Surrogate-model predictions

| formula | space group | system | theory | remark | result |
|---|---|---|---|---|---|
| germanium | - | one F atom in an interstitial position adjacent to an extra Li atom between lattice sites | ML-estimated HSE06 | - | binding energy at E_F = mid-gap 0.55 eV |
| wurtzite GaN | - | nearest-neighbor pair of interstitial oxygen and yttrium in place of one gallium atom | ML-HSE06 | shallow levels aren't counted | transition level above valence band (+1/0) 0.37 eV |
| baddeleyite (ZrO2) | - | In_Zr substitutional defect as a nearest neighbour of the La_Zr substitutional defect | ML-estimated HSE06 | - | pair binding energy for a Fermi level at the conduction band's bottom -0.03 eV |
| bixbyite Sc2O3 | - | Se_O-Te_O pair | estimated HSE06 | - | equilibrium binding energy at mid-gap 0.53 eV |
| baddeleyite-type HfO2 | - | vacancy of Hf next to a vacancy of Hf | ML-HSE06 | - | binding energy of the complex formed via v_Hf(0) + v_Hf(0) → v_Hf–v_Hf(0) 1.13 eV |
| corundum (Al2O3) | - | nearest-neighbor pair of a Mn_i interstitial and a H interstitial | estimated HSE06 | - | binding energy (positive if they attract) (H_i(+1) + Mn_i(+1) → H_i–Mn_i(+2)) 0.21 eV |
| BN | P63/mmc | Ge on interstitial sites in charge state +1, hexagonal | estimated r2SCAN | - | migration barrier 0.25 eV |
| zinc-blende InP | F-43m | As on In's site next to Re on In's site | ML-HSE06 | shallow levels aren't counted | E(+2/+1) − E_VBM 0.75 eV |
| β-Ga2O3 | C2/m | Ti on Ga's site next to interstitial Li | ML-HSE06 | - | energy released by the reaction Ti_Ga(+1) + Li_i(+1) → Ti_Ga–Li_i(+2) -0.38 eV |
| wurtzite AlN | - | Ge on Al's site next to interstitial K | estimated HSE06 | shallow levels aren't counted | transition level for +2/0 relative to the VBM 3.93 eV |
| NiSi | Pnma | mobile interstitial H, orthorhombic | ML-estimated r2SCAN | - | long-range migration barrier 0.5 eV |
| 4H-SiC | P63mc | Al_Si-Na_C pair | estimated HSE06 | - | association energy for Al_Si(-1) + Na_C(-2) → Al_Si–Na_C(-3) -0.91 eV |
| α-quartz SiO2 | - | Re at a Si site beside F replacing an O atom | estimated HSE06 | shallow levels aren't counted | +1/0 level, VBM-referenced 4.2 eV |
| wurtzite ZnO | P63mc | C_O-Cu_i pair | ML-estimated HSE06 | - | energy released by the reaction C_O(0) + Cu_i(+1) → C_O–Cu_i(+1) 0.8 eV |
| quartz-type GeO2 | - | complex of a N atom occupying an O site and Ti substituting for Ge | surrogate HSE06 | shallow levels aren't counted | (+3/+2) level measured from the valence band maximum 0.69 eV |
| hexagonal La2O3 | - | Se replacing an O atom next to interstitial H | ML-predicted HSE06 | shallow levels aren't counted | E(+3/+1) − E_VBM 1.52 eV |
| rock-salt MgO | - | one Cu atom in place of a host Mg atom adjacent to Sr on the Mg sublattice | surrogate HSE06 | shallow levels aren't counted | ε(+1/0) above the valence band maximum 1.21 eV |
| cubic diamond (C) | - | 1NN complex of a single Ga atom replacing C with a single C vacancy | ML-estimated HSE06 | shallow levels aren't counted | -1/-2 level, VBM-referenced 3.34 eV |
| zinc-blende ZnSe | - | C on Zn's site next to interstitial H | estimated HSE06 | - | defect-pair binding energy for C_Zn(+2) + H_i(+1) → C_Zn–H_i(+3) 0.19 eV |
| cubic Y2O3 | Ia-3 | first-neighbour pair formed by the Ca_Y substitutional defect and an interstitial F atom | surrogate HSE06 | shallow levels aren't counted | E(-1/-2) − E_VBM 1.65 eV |
| zinc-blende CdTe | - | C_Cd-C_Te complex | ML-estimated HSE06 | - | binding energy (positive if they attract) (between neutral defects) 2.62 eV |
| CuAu-I ordered InGaAs2 | - | vacancy of Ga next to interstitial Li, an ordered alloy | ML-predicted HSE06 | shallow levels aren't counted | (-1/-2) level measured from the valence band maximum 0.01 eV |
| Hf0.5Zr0.5O2 in hafnia's polar orthorhombic form, with Hf and Zr in alternate (001) planes | - | Fe interstitial directly beside a single Ta atom replacing Zr | ML-estimated HSE06 | - | neutral binding energy 0.37 eV |
| β-Si3N4 | - | O_N-Zr_Si complex | ML-HSE06 | - | binding energy with pair and constituents neutral 1.13 eV |
| zinc-blende GaP | - | lanthanum on the gallium site paired with zinc on the gallium site | surrogate HSE06 | - | binding energy when E_F lies at mid-gap 0.06 eV |
| zinc-blende GaSb | - | interstitial Ti atom [+2] | ML-r2SCAN | - | migration barrier 1.26 eV |